BiCdSiS4 [P4/nnc], Bi on Cd's site by ML-DD-RSH-CAM (remark: further charges may be stable) → transition level above valence band (+1/0) 2.4 eV
Cd4Te3Se [P-43m], Sm on Cd's site by ML-HSE06 (remark: further charges may be stable; 4f levels left out) → transition level above valence band (+1/0) 1.4 eV
SrCO3 [Pmmn], F on O's site by ML-r2SCAN with HSE06 band edges (remark: further charges may be stable) → transition level above valence band (+1/0) 3.6 eV
Ba2Tb2O5 [C2/m, #12], aluminum substitutional on terbium by ML-r2SCAN with HSE06 band edges (remark: further charges may be stable; 4f levels left out) → transition level above valence band (+1/0) 0.9 eV